Surrogate-model predictions (not simulated directly):

ML-r2SCAN+rVV10 with HSE06 band edges run on monolayer MoSSe (S side down) on Ni(100) (remark: this method failed a lab check) finished: n-type SBH = 0.7 eV
ML-r2SCAN+rVV10 with HSE06 band edges run on 1L PbI2 on a Pd (110) electrode (remark: this method failed a lab check) finished: n-type SBH = 0.9 eV
ML-r2SCAN+rVV10 with HSE06 band edges run on monolayer h-BN on ZrN(100) (remark: this method failed a lab check) finished: n-type SBH = 0.7 eV
ML-r2SCAN+rVV10 with HSE06 band edges run on 1L MoS2 on a Mg (10-10) electrode (remark: this method failed a lab check) finished: n-type SBH = 0.3 eV
ML-r2SCAN+rVV10 with HSE06 band edges run on 1L α-In2Se3 (tetrahedral In down) on an Ag (110) electrode (remark: this method failed a lab check) finished: n-type SBH = 0.1 eV
ML-r2SCAN+rVV10 with HSE06 band edges run on 1L GaTe on a NbC (100) electrode (remark: this method failed a lab check) finished: n-type SBH = 0.3 eV
ML-r2SCAN+rVV10 with HSE06 band edges run on 1L MoTe2 on a Pt (111) electrode (remark: this method failed a lab check) finished: n-type SBH = 0.9 eV
ML-r2SCAN+rVV10 with HSE06 band edges run on 1L SnS2 on a Mo (110) electrode (remark: this method failed a lab check) finished: n-type SBH = 1.0 eV